Machine-learning estimates, not calculations

{"compound": "cubic vanadium dihydride (110)/hexagonal Ti2AlN(0001) interface", "method": "ML-r2SCAN+rVV10", "work of separation per unit area [J m⁻²]": 3.9}
{"compound": "hexagonal manganese bismuth (10-10)/cubic niobium carbide (100) interface", "method": "ML-r2SCAN+rVV10", "work of separation per unit area [J m⁻²]": 1}
{"compound": "monoclinic Pt3Si(10-1)/hexagonal yttrium diboride (11-20) interface", "method": "ML-r2SCAN+rVV10", "work of separation per unit area [J m⁻²]": 4}
{"compound": "orthorhombic zirconium monogermanide (010)/orthorhombic gallium(111) interface", "method": "ML-r2SCAN+rVV10", "work of separation per unit area [J m⁻²]": 2}
{"compound": "R-3m Bi4Se3(0001) on P-421c Pd4S(100)", "method": "ML-r2SCAN+rVV10", "work of separation per unit area [J m⁻²]": 1.7}
{"compound": "monoclinic Pt6Si5(001)/cubic PdCu3(100) interface", "method": "ML-r2SCAN+rVV10", "work of separation per unit area [J m⁻²]": 3.5}
{"compound": "cubic ScPt(110)/tetragonal Nb3Si2(100) interface", "method": "ML-r2SCAN+rVV10", "work of separation per unit area [J m⁻²]": 3}
{"compound": "Pnnm PtGe2(110) on Fm-3m ScB12(110)", "method": "ML-r2SCAN+rVV10", "work of separation per unit area [J m⁻²]": 2.6}
{"compound": "Pm-3m TiIr3(100) on P63/mmc Nb2GaC(0001)", "method": "ML-r2SCAN+rVV10", "work of separation per unit area [J m⁻²]": 6.5}
{"compound": "hexagonal tantalum digermanide (0001)/cubic aluminum antimonide (111)B interface", "method": "ML-r2SCAN+rVV10", "remark": "this method failed a lab check: work of separation", "work of separation per unit area [J m⁻²]": 1.5}
{"compound": "Zr(0001) on BaO(110) (rock salt structure)", "method": "ML-r2SCAN+rVV10", "remark": "this method failed a lab check: a work of adhesion's change between two substrates", "interface separation energy [J m⁻²]": 2.2}
{"compound": "F-43m GaAs(100) on P-4m2 Ga2AsP(100) [zincblende (110)]", "method": "ML-r2SCAN+rVV10", "work of separation per unit area [J m⁻²]": 1.1}
{"compound": "P-6m2 LiPd(10-10) on I-42d CuBSe2(101)", "method": "ML-r2SCAN+rVV10", "remark": "this method failed a lab check: work of separation", "work of separation per unit area [J m⁻²]": 1.8}
{"compound": "Pm-3m LaPb3(110) on Pnma Nb2C(100)", "method": "ML-r2SCAN+rVV10", "work of separation per unit area [J m⁻²]": 2.8}
{"compound": "tetragonal zirconium monosulfide (001)/cubic zinc aluminate (100) interface", "method": "ML-r2SCAN+rVV10", "remark": "this method failed a lab check: work of separation", "work of separation per unit area [J m⁻²]": 1.4}
{"compound": "Fm-3m BaF2(110) on P4/nmm LaCuOSe(100)", "method": "ML-r2SCAN+rVV10", "work of separation per unit area [J m⁻²]": 0.7}